Rough figures, taken from calculations and perturbed at random.

At the approximate DFT-r2SCAN level, the transition level above valence band (+2/+1) for the P-Sb pair (PSi–SbSi) in zinc-blende Si₀.₅Ge₀.₅ (alloy in an ordered configuration) is about 0.17 eV.
Result for the Al-Cd pair (AlGa–CdGa) in wurtzite GaN, approximate DFT-HSE06 level, transition level above valence band (0/-1): about 0.20 eV.
Entry for the Si-vacancy pair (SiB–VN) in hexagonal BN: approximate PBE0 transition level above valence band (-1/-2) = 5.52 eV.
Q: What is the approximate DFT-r2SCAN transition level above valence band (+1/0) for the F-H pair (Fᵢ–Hᵢ) in InGaZnO₄ (indium gallium zinc oxide) (No. 10, alloy in an ordered configuration)? A: about -0.19 eV.
For the transition level above valence band (+1/0) of Ga on Al's site next to Y on Al's site in wurtzite AlN (P63mc), approximate DFT-r2SCAN yields about -0.2 eV.
Approximate PBE0 puts the transition level above valence band (+2/0) for the F-H pair (F_O–Hᵢ) in monoclinic Ga₂O₃ at about 3.81 eV.
For the transition level above valence band (0/-1) of the Y-vacancy pair (YLa–VLa) in hexagonal La₂O₃ (No. 164) (remark: the host may rearrange around Y_La–v_La(0); the host may rearrange around Y_La–v_La(-1)), approximate DFT-HSE06 yields 0.9 eV.
Density functional theory with approximate PBE0 puts the transition level above valence band (-1/-2) for La on Zr's site next to a vacancy of O in ZrSiO4 (I41/amd) at 6.6 eV.
[approximate DFT-r2SCAN] The transition level above valence band (+1/0) for the Ca-Fe pair (CaGa–FeGa) in monoclinic Ga₂O₃ is 0.53 eV.
For Al on Mg's site next to F on O's site in MgO (Fm-3m), we find the approximate DFT-r2SCAN transition level above valence band (+2/0) to be about 5.38 eV.
According to approximate DFT-HSE06, the transition level above valence band (+3/+2) for the N-Sr pair (NO–SrHf) in ferroelectric orthorhombic HfO₂ (remark: the host may rearrange around N_O–Sr_Hf(+3)) equals 1.25 eV.
Question: For substitutional O (OC) in cubic diamond (C), what is the transition level above valence band (-1/-2) in approximate DFT-r2SCAN? Answer: about 4.8 eV.
The short answer is that the approximate PBE0 transition level above valence band (+2/+1) for the C-Zr pair (CO–ZrSi) in α-quartz SiO₂ (No. 154) (remark: C_O–Zr_Si(+2) may not be converged; the host may rearrange around C_O–Zr_Si(+1)) is about 3.22 eV.
The value we adopt for the approximate DFT-r2SCAN transition level above valence band (-2/-3) of the Zr-vacancy pair (ZrSc–VO) in C-type Sc₂O₃ (remark: at or just beyond a band edge in HSE06) is 4.90 eV.
The transition level above valence band (0/-1) for the Fe-vacancy pair (FeGa–VGa) in wurtzite GaN, according to approximate DFT-HSE06, is 1.22 eV.
With exchange and correlation described by approximate DFT-r2SCAN, the transition level above valence band (0/-1) for Ga on In's site next to Zn on In's site in bixbyite In2O3 (Ia-3) is about 0.8 eV.
Density functional theory with approximate DFT-r2SCAN puts the transition level above valence band (-1/-2) for the vacancy-H pair (V_Si–Hᵢ) in zinc-blende Si₀.₅Ge₀.₅ (No. 216, alloy in an ordered configuration) at 0.6 eV.
